Estimates, from a fitted model

# ML-estimated tensile modulus [GPa]; ML-estimated thermal conductivity κ [W/(m K)]; ML-estimated shear modulus [GPa]; ML-estimated atomic volume [Å³]; ML-estimated bulk modulus [GPa]
intermetallic NbNi2, 220 49.5 78 13.1 200
SmF2, 90 5.3 35 15.4 79
BeMg, 100 115 43 14.5 60
Ge2P, 90 12.0 36 21 44
IrP, 240 17.7 100 14.3 240
Mg6Zn16B7, 130 48.5 51 13.6 90
SrLi4P3N7, 180 4.06 74 10.5 110
lanthanum thulium molybdenum carbide (LaTmMoC3), 200 6.2 80 15.1 150
Nb2.4Cr0.6, 110 31.4 42 16.9 180
GdSi0.94Sb0.06, 130 4.11 54 23 80
Ta0.41Fe0.59, 270 6.6 100 13.6 240
intermetallic MoCoAg, 190 25.3 68 14.4 180
rhenium vanadium oxide (Re0.25V0.75O3), 64 2.86 26 14.6 41
Ta0.1Nb0.9C0.87, 440 32.9 180 11.6 280
lanthanum nickel germanide (LaNiGe5) (P4/mmm), 110 20.6 42 19.1 90
Sc2GeO4, 160 3.79 63 12.6 140
platinum antimonide (Pt13Sb126), 67 4.63 25 28 57
iron palladium phosphide (Fe1.15Pd0.85P), 170 3.29 63 12.7 170
intermetallic Fe4NiZr2, 160 10.7 60 14.3 140
intermetallic Mn2Al, 240 20.4 100 12.4 150
iron tungsten carbide (Fe2W4C) (Fd-3m), 350 8.0 140 12.6 330
tantalum ruthenium sulfide (Ta0.4Ru0.6S1.96), 80 11.7 34 18.2 57
AgH3CO6, 24 2.10 9 10.9 17
titanium zinc aluminum carbide (Ti2.85Zn0.15Al1.1C1.8), 280 28.8 120 13.1 150